Properties predicted by machine learning (not calculations).

trigonal Br3 Hf1 O16 Se4 Y5 [P-3] by ML-r2SCAN+U, with HSE06's ε∞ → low-frequency dielectric constant 13.3
monoclinic arsenic dioxide [C2/c], O vacancy hopping, ion charge: -2, path: the easiest by ML-HSE06 on a learned potential's paths → migration barrier Em 0.69 eV
tetragonal Al1 Mg5 V4 [P4/m] by ML-r²SCAN → plasma frequency ωp 2.37 eV
tetragonal B2 Co5 Zn1 [I4/mcm] by ML-r²SCAN → plasma frequency ωp 3.24 eV